## RbKLiBiO3 [P21212], temperature: 300
ML-r²SCAN results
mean lattice thermal conductivity with one isotope of each element at 300 K by the Boltzmann equation in r2SCAN: 1.03 W/(m K)

## Zr$_{2}$CoRhAs$_{2}$(101) slab [Pm, monoclinic]
ML-r²SCAN results
ionization energy: 3.96 eV

## Fr$_{3}$ScBr$_{6}$ [C2/c, monoclinic]
ML-HSE06 results
estimated band gap: 4.56 eV

## SrSi$_{4}$O$_{9}$ [Ima2, orthorhombic]
ML-r²SCAN results
bulk modulus: 78 GPa